Surrogate-model predictions

Calculations on vacancy-mediated Nb diffusion on the C sublattice in 3C-silicon carbide [F4̄3m] (q=-2) with ML-DFT-HSE06 yield a migration barrier of 4.81 eV. Calculations on Al on In's site next to C on In's site in bixbyite In2O3 [Ia-3] with ML-predicted DFT-HSE06 yield a pair binding energy (positive means attraction) for (Al_In–C_In)⁺² from Al_In⁰ + C_In⁺² of 0.67 eV. Calculations on the Nb_Hf-Br_O complex in monoclinic hafnium oxide with surrogate DFT-HSE06 (remark: shallow levels aren't counted) yield a transition level ε(+4/+2) measured from the VBM of 0.56 eV. With ML-estimated DFT-HSE06, we obtain for the Crᵢ-Ti_Mg complex in magnesium oxide [Fm3̄m] (remark: shallow levels aren't counted) a transition level ε(0/−1) measured down from the CBM of 0.12 eV. With estimated DFT-HSE06, we obtain for Cd on Si's site next to interstitial F in diamond cubic Si [Fd-3m] (remark: shallow levels aren't counted) a transition level ε(+1/0) measured from the VBM of 0.24 eV. With estimated DFT-HSE06, we obtain for Ni on Ge's site next to a vacancy of Ge in diamond-cubic Ge [Fd-3m] a pair binding energy (positive means attraction) for (Ni_Ge–V_Ge)⁻² from Ni_Ge⁰ + V_Ge⁻² of 1.54 eV. With surrogate DFT-HSE06, we obtain for the Liᵢ-Ag_Al complex in alpha-alumina a pair binding energy (positive means attraction) for neutral defects of 7.67 eV. With ML-DFT-HSE06, we obtain for the K_Zr-Fe_Zr complex in zircon-type ZrSiO₄ a pair binding energy (positive means attraction) for (Fe_Zr–K_Zr)⁰ from Fe_Zr⁰ + K_Zr⁰ of 1 eV. With estimated DFT-HSE06, we obtain for vanadium at an interstitial site paired with a vacancy on the Ga sublattice in monoclinic gallium oxide a pair binding energy (positive means attraction) for (V_Ga–vanadiumᵢ)⁺³ from V_Ga⁰ + vanadiumᵢ⁺³ of 3.26 eV. With ML-estimated DFT-HSE06, we obtain for the Naᵢ-Liᵢ complex in low quartz (silica) (remark: shallow levels aren't counted) a transition level ε(+2/0) measured from the VBM of 5.12 eV. With estimated DFT-r2SCAN, we obtain for Ga migration by the interstitial mechanism in Si2N2O [Cmc21] (orthorhombic, charge -1) a migration barrier of 0.77 eV. Calculations on the Ti_Ga-Cl_As complex in zinc-blende gallium arsenide [F4̄3m] with ML-estimated DFT-HSE06 (remark: shallow levels aren't counted) yield a transition level ε(+2/+1) measured from the VBM of 0.73 eV. Calculations on the V_Hf-Mg_Hf complex in ordered Hf₀.₅Zr₀.₅O₂ [Pc] (modeled as an ordered alloy) with surrogate DFT-HSE06 yield a pair binding energy (positive means attraction) for (Mg_Hf–V_Hf)⁻² from Mg_Hf⁻² + V_Hf⁰ of 0.75 eV. With surrogate DFT-HSE06, we obtain for the Sn_La-Fe_La complex in hexagonal lanthanum oxide [P3̄m1] a pair binding energy (positive means attraction) for (Fe_La–Sn_La)⁺³ from Fe_La⁺² + Sn_La⁺¹ of 0.13 eV. Calculations on the Mo_Zr-Mg_Zr complex in m-zirconia with ML-predicted DFT-HSE06 (remark: shallow levels aren't counted) yield a transition level ε(−2/−3) measured from the VBM of 4.89 eV. Calculations on the Ti_Al-Fe_Al complex in wurtzite aluminum nitride with surrogate DFT-HSE06 yield a pair binding energy (positive means attraction) for (Fe_Al–Ti_Al)⁻² from Fe_Al⁻¹ + Ti_Al⁻¹ of -0.17 eV. Calculations on the W_Al-F_O complex in rhombohedral lanthanum aluminate with surrogate DFT-HSE06 (remark: shallow levels aren't counted) yield a transition level ε(+2/+1) measured from the VBM of 4.3 eV. Calculations on migration of the Ge interstitial in zinc-blende boron nitride [F4̄3m] (q=0) with ML-DFT-r2SCAN yield a migration barrier of 1.75 eV. Calculations on Re migration by the interstitial mechanism in LiTaO3 [R3c] (rhombohedral, charge +1) with ML-DFT-HSE06 yield a migration barrier of 1.84 eV. With estimated DFT-HSE06, we obtain for C on F's site next to Si on Ca's site in CaF2 [Fm-3m] a pair binding energy (positive means attraction) for n-type limit, EF = Ec of 0.91 eV. Calculations on Zn migration by the vacancy mechanism in TiO2 [P42/mnm] (rutile, on Ti's site, paired with a vacancy of Ti, charge -6) with ML-predicted DFT-HSE06 yield a migration barrier of 1.59 eV. Calculations on W migration by the interstitial mechanism in ZnTe [F-43m] (zinc-blende, charge +4) with estimated DFT-r2SCAN yield a migration barrier of 1.59 eV. With surrogate DFT-r2SCAN, we obtain for migration of the Pd interstitial in zinc-blende indium phosphide [F4̄3m] (q=+2) a migration barrier of 0.83 eV. Calculations on vacancy-mediated Se diffusion on the N sublattice in β-silicon nitride [P6₃/m] (q=0) with surrogate DFT-HSE06 yield a migration barrier of 5.29 eV.